Calculated results with some random noise added

A complex of a F_O substitution and an extra, interstitial nitrogen atom in monoclinic HfO2 was studied in approximate HSE06 (remark: F_O–N_i(-2) can rearrange into a lower defect; F_O–N_i can rearrange into a lower defect; at or just beyond a band edge in HSE06), where its -2/-4 level, VBM-referenced equals 6.44 eV. A vacancy of O next to interstitial H in m-ZrO2 was studied in approximate HSE06 (remark: the atom fills the vacancy), where its location of ε(+3/+1) above the valence band edge equals 2.31 eV.